Rough figures, taken from calculations and perturbed at random

approximate HSE06 predicts that a nearest-neighbor pair of a missing phosphorus atom and sulfur in place of one phosphorus atom in zinc-blende InP in F-43m has a binding energy (positive if they attract) (S_P(+1) + v_P(+1) → S_P–v_P(+2)) of -0.47 eV.

approximate r2SCAN predicts that In in interstitial configuration, q = +1 in wurtzite BeO has a hopping barrier for long-range diffusion (in all three dimensions) of 2.45 eV.

approximate HSE06 gives the H_i defect paired with the V_O defect at nearest-neighbour distance in hexagonal La2O3 in P-3m1 a depth of the -2/-3 level below the CBM of 0.88 eV.

approximate HSE06 predicts that a nearest-neighbor pair of substitutional P on the N sublattice and a Li atom occupying a Ga site in wurtzite GaN (remark: Li_Ga–P_N can rearrange into a lower defect) has a binding energy for Li_Ga(-1) + P_N(0) → Li_Ga–P_N(-1) of 1.12 eV.

approximate HSE06 gives a vacancy left by a missing O atom adjacent to the H_i defect in monoclinic HfO2 in P21/c a binding energy (positive if they attract) (v_O(+2) + H_i(+1) → v_O–H_i(+3)) of 0.05 eV.

approximate HSE06 predicts that the 1NN complex of an empty Si lattice site with an interstitial H atom in 4H-SiC in P63mc (remark: v_Si–H_i can rearrange into a lower defect) has a ε(-1/-2) − E_V of 2.56 eV.

approximate HSE06 gives a nearest-neighbor pair of F on the O site and C at a Si site in α-quartz SiO2 a reaction energy gain for C_Si(0) + F_O(+1) → C_Si–F_O(+1) of 1.81 eV.

approximate HSE06 gives a La_Zr substitution paired with a Sc_Hf substitution in HfZrO4 in Pc (an ordered alloy) (remark: the host may rearrange around La_Zr–Sc_Hf(+1); the host may rearrange around La_Zr(+1)) a reaction energy gain for La_Zr(+1) + Sc_Hf(0) → La_Zr–Sc_Hf(+1) of 1.17 eV.